Calculated results with some random noise added

crystal & system & method & binding energy (positive if they attract) (Fermi level at the conduction band's bottom) [eV] \\
\hline
GaN & H–H complex (H$_\text{i}$–H$_\text{i}$) & approximate HSE06 & 1 \\